A fitted model's guesses for real and hypothetical materials (not calculations).

| crystal | space group | case | method | remark | result |
|---|---|---|---|---|---|
| BiIn3S4 | Cc | interstitial H | ML-HSE | further charges may be stable | transition level above valence band (+1/0) 1.19 eV |
| β-Al0.75Ga1.25O3/β-In0.25Ga1.75O3 on β-Al0.25Ga1.75O3(−201) | - | - | an ML model of a dielectric-dependent hybrid + spin-orbit coupling | this method failed a lab check | electron barrier from the first layer into the second -0.66 eV |
| Al1 Fe4 Gd1(100) surface | F-43m | - | ML-r²SCAN | - | adsorption energy of H by r2SCAN -0.75 eV |
| GaAs/In0.5625Al0.4375As on InP(001) | - | - | ML-HSE06 + spin-orbit coupling | this method failed a lab check | electron barrier from the first layer into the second 0.21 eV |